These calculated values have been blurred a little, so none is exact

Task: estimate the approximate HSE06 hybrid DFT result for a W-for-Hf substitution neighboring a Si-for-Hf substitution in monoclinic HfO2 (P2_1/c).
Answer: pair binding energy for Si(Hf)⁻¹ + W(Hf)⁰ -> (Si(Hf)–W(Hf))⁻¹ (positive if bound) 0.07 eV